Surrogate-model predictions

ML-HSE06 run on α-quartz silica, carbon interstitial adjacent to the sodium interstitial finished: complex binding energy for C_i^- + Na_i^+ ⇌ (C_i-Na_i)^0 (isolated defects minus complex) = 1.98 eV
estimated HSE06 run on cuprous oxide [Pn-3m], germanium at the copper position adjacent to a copper self-interstitial finished: complex binding energy for EF at the CBM (isolated defects minus complex) = 0.7 eV